Surrogate-model predictions

wurtzite AlN in P63mc, Be on Al's site next to interstitial Li by ML-predicted HSE06 => binding energy (positive if they attract) (Be_Al(0) + Li_i(+1) → Be_Al–Li_i(+1)) 0.47 eV
4H-SiC in P63mc, Cr_Si-C_i complex by ML-HSE06 (remark: shallow levels aren't counted) => 0/-1 level below the conduction band minimum 1.1 eV
HfO2 in Pca21, Fe on Hf's site next to Ti on Hf's site by ML-predicted HSE06 => binding energy (positive if they attract) (Fermi level at the host's own trapped hole's level) -0.1 eV
diamond (C), S_C-Cu_i pair by ML-estimated HSE06 (remark: shallow levels aren't counted) => thermodynamic charge transition level (+2/+1) from the valence band 0.74 eV
α-quartz SiO2, N_O substitutional defect and the Cu_i defect on neighbouring sites by ML-HSE06 => E_B (neutral) 4.74 eV
α-Al2O3, Ni_i defect directly beside a single Ga atom replacing Al by ML-predicted HSE06 => binding energy of the neutral pair 0.32 eV
β-Ga2O3, complex of Fe in place of one Ga atom and Mo replacing a Ga atom by estimated HSE06 (remark: shallow levels aren't counted) => distance of the +3/+2 level below the conduction band 2.94 eV
TiO2, interstitially diffusing As in charge state +3, anatase by surrogate HSE06 => kinetic barrier to long-range diffusion 1.48 eV
cuprite Cu2O, complex of carbon in place of one copper atom and lutetium on the copper site by ML-HSE06 => binding energy (positive if they attract) (C_Cu(0) + Lu_Cu(0) → C_Cu–Lu_Cu(0)) 1.28 eV
SrTiO3, Bi interstitial in the +1 charge state, tetragonal by ML-estimated r2SCAN => diffusion barrier 1.14 eV
bixbyite In2O3, extra, interstitial Cu atom beside Cu in place of one In atom by ML-predicted HSE06 => fixed-charge binding energy (q = 0) 2.19 eV
wurtzite GaN in P63mc, 1NN complex of interstitial C with interstitial F by estimated HSE06 => binding energy (positive if they attract) (C_i(+2) + F_i(0) → C_i–F_i(+2)) 1.81 eV
wurtzite BeO, O vacancy next to an extra Fe atom between lattice sites by ML-estimated HSE06 => binding energy (attraction positive) for v_O(-2) + Fe_i(-1) → v_O–Fe_i(-3) 3.46 eV
zincite (ZnO), interstitial Zn atom adjacent to substitutional Ge on the Zn site by ML-HSE06 (remark: shallow levels aren't counted) => thermodynamic charge transition level (+4/+2) from the valence band 1.16 eV
rock-salt MgO, Ba on the Mg sublattice immediately neighbouring the Na interstitial by ML-estimated HSE06 => binding energy (positive if they attract) (between neutral defects) 0.06 eV
zinc-blende SiGe in F-43m, first-neighbour pair formed by Be at an interstitial site and an interstitial K atom, an ordered alloy by surrogate HSE06 => binding energy of the complex formed via Be_i(0) + K_i(+1) → Be_i–K_i(+1) 0.35 eV
germanium, As_Ge-Te_Ge complex by surrogate HSE06 => complex binding energy for total charge +1 0.29 eV
monoclinic ZrO2 in P21/c, cadmium atom occupying a zirconium site paired with substitutional manganese on the zirconium sublattice by ML-predicted HSE06 => binding energy associated with Cd_Zr(0) + Mn_Zr(0) → Cd_Zr–Mn_Zr(0) 0.7 eV
ZnS in F-43m, Ga on interstitial sites in the +3 charge state, zinc-blende by surrogate r2SCAN => migration enthalpy 1.34 eV
α-quartz GeO2 in P3121, nearest-neighbor pair of a P_O substitution and Al replacing a Ge atom by ML-HSE06 => binding energy (attraction positive) for Al_Ge(-1) + P_O(+1) → Al_Ge–P_O(0) 1.09 eV
litharge-type SnO, complex of F replacing an O atom and substitutional Mg on the Sn sublattice by estimated HSE06 => charge-neutral pair binding energy 0.4 eV
rhombohedral perovskite LaAlO3, nearest-neighbour configuration of substitutional As on the Al site and one Fe atom in an interstitial position by ML-HSE06 (remark: shallow levels aren't counted) => charge transition level (0/-2) below the conduction band minimum 0.64 eV
NiSi in Pnma, P on Ni moving with a neighbouring V_Ni, orthorhombic by ML-estimated r2SCAN => migration barrier 2.08 eV
AlAs in F-43m, vacancy-mediated silicon diffusion, zinc-blende, on Al's site, paired with a vacancy of Al, charge -2 by ML-predicted r2SCAN => migration barrier 2.39 eV
HfSiO4 in I41/amd, N_O substitution paired with interstitial Ni by surrogate HSE06 (remark: shallow levels aren't counted) => +7/+3 charge-state transition energy above the VBM 0.19 eV
sinoite (Si2N2O), Ga_Si-S_N pair by estimated HSE06 => binding energy (positive if they attract) (Ga_Si(-1) + S_N(+1) → Ga_Si–S_N(0)) 1.26 eV
hexagonal La2O3, single C atom replacing La and interstitial N on neighbouring sites by surrogate HSE06 => binding energy (positive if they attract) (C_La(+1) + N_i(+5) → C_La–N_i(+6)) 1.69 eV
diamond cubic Si in Fd-3m, interstitial Cl next to interstitial Mn by ML-HSE06 => binding energy in the neutral charge state 1.31 eV
Hf0.5Zr0.5O2 in hafnia's polar orthorhombic form, with Hf and Zr in alternate (001) planes, interstitial O with an extra Na atom between lattice sites as its nearest neighbour by ML-estimated HSE06 (remark: shallow levels aren't counted) => thermodynamic charge transition level (+1/-1) from the valence band 2.05 eV
NiSi2 in Fm-3m, Y on the Ni site paired with a Ni vacancy, fluorite-type by ML-r2SCAN => hopping barrier for long-range diffusion 3.38 eV
InGaZnO4 in P2/m, complex of Y at an In site and an extra, interstitial H atom, an ordered alloy by ML-predicted HSE06 => neutral binding energy 0.17 eV
rutile SnO2 in P42/mnm, nearest-neighbor pair of interstitial Ni and a Be atom at an interstitial site by ML-predicted HSE06 (remark: shallow levels aren't counted) => energy of the +1/0 transition above the valence band top 2.81 eV